# Predictions of a model fitted to DFT (not calculations)

[ML-HSE06] Ga3Sr3SbSi2O14 [P321], C replacing Sb (remark: further charges may be stable): transition level above valence band (0/-1) = 1.91 eV